* Tc3MnRu3B3 (space group P63mc): ML-DFT-r2SCAN bulk resistivity at room temperature 127 uOhm cm
* As3 Se4 (space group #65): ML-DFT-PBEsol bulk resistivity at room temperature 38.5 uOhm cm
* Mg1 Pt1 Sm1 (space group #189): ML-DFT-r2SCAN bulk resistivity at room temperature 61 uOhm cm
* Ni2Ga (space group P-62c): ML-DFT-r2SCAN bulk resistivity at room temperature 18.1 uOhm cm
* In3 Rb1 Zn1 (space group #63): ML-DFT-r2SCAN bulk resistivity at room temperature 22.5 uOhm cm
* B6 Hf2 Zr1 (space group #65): ML-DFT-r2SCAN bulk resistivity at room temperature 7.0 uOhm cm
* Hf4 Ni1 S7 Y6 (space group #215): ML-DFT-PBEsol bulk resistivity at room temperature 72 uOhm cm
* Co13 Ga9 (space group #12): ML-DFT-PBEsol bulk resistivity at room temperature 36.6 uOhm cm